amorphous Ga50P27C17H6 at 2.811 g/cm³; ML-DFT (r2SCAN) (remark: a learned potential made the glass); static dielectric constant: 16.5
C6H8Cu2I2N2 (#2); ML-hybrid DFT (HSE06); estimated energy gap: 2.70 eV
SrCr2(V2O7)2 (P-1), (-112) surface, from the bulk band edges; ML-r2SCAN+U; valence band maximum below the vacuum level: 7.24 eV
RbLi2(OH)3 (Cmcm); ML-DFT (r2SCAN); estimated energy gap: 5.20 eV
Au host with Pd solute at T = 400 K; ML-DFT (r2SCAN); free energy change per solute atom on segregation from the bulk to grain boundaries: -0.05 eV
LaGa (#63); ML-r2SCAN, from the Fermi surface; average Drude plasma frequency: 2.49 eV
tetragonal PrOI (001) with a hexagonal WC (11-20) overlayer; ML-r2SCAN+rVV10 with HSE06 band edges (remark: this method failed a lab check; 4f levels left out); n-SBH: 1.21 eV
Fm-3m PrH2(111) on F-43m ErNiSb(110); ML-r2SCAN+rVV10 (remark: this method failed a lab check); W_sep: 1.50 J m⁻²
P4/nmm LaCuOS(001) on F-43m GaAs(100), fit 4; ML-r2SCAN+rVV10 with HSE06 band edges; hole barrier from the film into the substrate: -0.48 eV
Ni3Sn4 (#62), (121) surface; ML-DFT (PBEsol); specific surface energy: 1.09 J m⁻²
KBr (110)/Al (001) interface; ML-r2SCAN+rVV10 (remark: this method failed a lab check); W_sep: 0.29 J m⁻²
cubic CoCr2O4 (100) with a cubic LiBr (100) overlayer; ML-r2SCAN+rVV10 (remark: this method failed a lab check); W_sep: 1.04 J m⁻²
amorphous Hf0.8Mg0.2O1.8 on monolayer MoSe2; ML-r2SCAN with hybrid band edges (remark: a learned potential made the glass; this method failed a lab check); conduction band offset (CBO, the insulator relative to the semiconductor): 2.21 eV
LaMg2SiN (#6); ML-DFT (r2SCAN); Drude plasma energy ħΩ_p: 0.70 eV
C10H10N2O7S2Co2 (#15); ML-r2SCAN+rVV10; hole effective mass: 12.8 m_e
Fm-3m PtIn2(111) on F-43m ZnSe(111)A, fit 2; ML-r2SCAN+rVV10 (remark: this method failed a lab check); W_sep: 0.84 J m⁻²
CaCd on amorphous HfO2; ML-DFT (r2SCAN) (remark: a learned potential made the glass; this method failed a lab check); gate electrode EWF: 3.27 eV
K3CoBr5 (#140); ML-r2SCAN+U+rVV10 and HSE06; optical dielectric constant: 2.84
Cu5Sn4 (#5), (100) surface; ML-DFT (r2SCAN); E_ad of S using r²SCAN: -0.82 eV
C2/m CuAl(11-2) on Pmc21 AlGaN2(010) [wurtzite (10-10)]; ML-r2SCAN+rVV10 with HSE06 band edges (remark: this method failed a lab check); n-SBH: 1.99 eV
Y5Pt2Mg (#140); ML-DFT (r2SCAN); Drude plasma energy ħΩ_p: 2.08 eV
single-layer GaTe/Nb2CS2; ML-r2SCAN+rVV10 with HSE06 band edges (remark: this method failed a lab check); n-SBH: 1.74 eV
PrBi2O4I (#123), at 300 K; ML-r2SCAN+U; isotopically pure κ_ph: 5.1 W/(m·K)
NbB3O6 (#6); ML-hybrid DFT (HSE06); estimated energy gap: 1.87 eV